Estimated by a model fitted to DFT

When Sn_C bound to a nearest-neighbour C vacancy in charge state -1 in SiC (P63mc) (4H) is calculated with ML-r2SCAN, the migration energy is 4.98 eV. When Y_Zn bound to a nearest-neighbour Zn vacancy carrying total charge -1 in ZnO (wurtzite) is calculated with ML-HSE06, the energy barrier for diffusion (excluding formation) is 1.32 eV. We ran ML-predicted HSE06 on Ge migration by the interstitial mechanism in ZrO2 (P21/c) (monoclinic, charge +2) and found that its kinetic barrier to long-range diffusion is 2.71 eV. We ran estimated r2SCAN on the +3 state of the interstitial Sb atom in TiO2 (rutile) and found that its hopping barrier for long-range diffusion is 1.43 eV. When interstitial Fe carrying total charge +3 in AlN (P63mc) (wurtzite) is calculated with ML-predicted HSE06, the activation energy for migration is 2.14 eV.